These calculated values have been blurred a little, so none is exact.

Within the approximate r2SCAN+rVV10 with HSE06 band edges approximation, the barrier height for electrons going from the bottom layer to the top layer for the germanium selenide/tin disulfide vdW heterojunction (remark: unreliable, as it has next to no gap) takes the value about 1.11 eV.
Q: What is the approximate r2SCAN+rVV10 with HSE06 band edges barrier height for electrons going from the bottom layer to the top layer for the In2Se3-oct/germanium monosulfide vdW heterojunction (remark: unreliable, as it has next to no gap)? A: about -2.02 eV.
Note that the approximate r2SCAN+rVV10 with HSE06 band edges barrier height for electrons going from the bottom layer to the top layer for WSTe on PtSTe is about 0.73 eV.
For the barrier height for electrons going from the bottom layer to the top layer of the HfSSe/MoSeTe vdW heterojunction (remark: unreliable, as it has next to no gap), approximate r2SCAN+rVV10 with HSE06 band edges yields -1.80 eV.
The short answer is that the approximate r2SCAN+rVV10 with HSE06 band edges barrier height for electrons going from the bottom layer to the top layer for the WTeS/molybdenum diselenide vdW heterojunction is -0.1 eV.
The predicted barrier height for electrons going from the bottom layer to the top layer for SnSe2 on ZrNCl, using approximate r2SCAN+rVV10 with HSE06 band edges, is about -0.6 eV.
The barrier height for electrons going from the bottom layer to the top layer obtained with approximate r2SCAN+rVV10 with HSE06 band edges for the lanthanum oxychloride/cadmium bromide vdW heterojunction is about 1.43 eV.
Going by approximate r2SCAN+rVV10 with HSE06 band edges, the barrier height for electrons going from the bottom layer to the top layer for In2Se3-tet on HfS2 should be about 0.91 eV.
The approximate r2SCAN+rVV10 with HSE06 band edges number for the barrier height for electrons going from the bottom layer to the top layer of the WSTe/lead iodide vdW heterojunction is about 0.9 eV.
The entry for the zirconium diselenide/In2Se3-tet vdW heterojunction records the approximate r2SCAN+rVV10 with HSE06 band edges barrier height for electrons going from the bottom layer to the top layer as -1.06 eV.
For the molybdenum trioxide/zirconium nitride chloride vdW heterojunction (remark: unreliable, as it has next to no gap), the barrier height for electrons going from the bottom layer to the top layer at the approximate r2SCAN+rVV10 with HSE06 band edges level of theory is -2.24 eV.
The approximate r2SCAN+rVV10 with HSE06 band edges number for the barrier height for electrons going from the bottom layer to the top layer of the WSTe/palladium disulfide vdW heterojunction is 0.80 eV.
For arsenene on SnSe, the approximate r2SCAN+rVV10 with HSE06 band edges barrier height for electrons going from the bottom layer to the top layer is about -0.48 eV.
If approximate r2SCAN+rVV10 with HSE06 band edges is used for the In2Se3-oct/germanium diiodide vdW heterojunction, the resulting barrier height for electrons going from the bottom layer to the top layer is about -1.26 eV.
According to approximate r2SCAN+rVV10 with HSE06 band edges, the barrier height for electrons going from the bottom layer to the top layer for BN on SnO equals about 1.06 eV.
Using approximate r2SCAN+rVV10 with HSE06 band edges, we find that the barrier height for electrons going from the bottom layer to the top layer for the PtSeS/zirconium disulfide vdW heterojunction is 0.09 eV.
If you need the barrier height for electrons going from the bottom layer to the top layer for the MoₓW₁₋ₓSe₂ (x = 0.75)/zirconium nitride bromide vdW heterojunction, approximate r2SCAN+rVV10 with HSE06 band edges gives 1.37 eV.
